Machine-learning estimates, not calculations

orthorhombic Ag2BaSnS4(001) grown on rhombohedral RbLaS2(0001)
functional: surrogate r2SCAN+rVV10
work of separation: 0.24 J/m²